| compound | symmetry | system | functional | remark | result |
|---|---|---|---|---|---|
| Hf2Sc9NiTe6As5 | P4mm, No. 99 | (111)-oriented surface | an ML model of the study of adsorption in HSE06 (starting from r2SCAN's structures) | - | E_ads(H) from HSE06 -0.84 eV |
| Cs3La6Bi3N5 | P6_3/mmc, No. 194 | (0001)-oriented surface | ML-r²SCAN | - | adsorption energy E_ads of H at the r2SCAN level -0.07 eV |
| LiSr3Pd | P-1, No. 2 | (001)-oriented surface | ML-r²SCAN | - | specific surface energy 0.36 J m⁻² |
| GdRhHg | P21/m | - | ML-r²SCAN | - | formation energy from the elements -0.63 eV per atom |
| Y7Fe15Te28PdSe | Cmcm, No. 63 | - | ML-r²SCAN | - | predicted band gap 0.00 eV |
| MgZn4InGaO8 | P21/c | (001) surface | ML-r²SCAN | - | ionization energy 6.28 eV |
| glassy In0.82Hf0.12W0.06O1.65 | - | - | ML-r2SCAN+rVV10 | a learned potential made the glass | dens. 7.27 g/cm3 |
| LiRb2SbO4 | C2/c, No. 15 | (11-1)-oriented surface | ML-r²SCAN | - | specific surface energy 0.42 J m⁻² |